According to ML-r2SCAN meta-GGA, hexagonal Zr4SbC2Se3 (P6_3/mmc) has a bulk modulus of 67 GPa.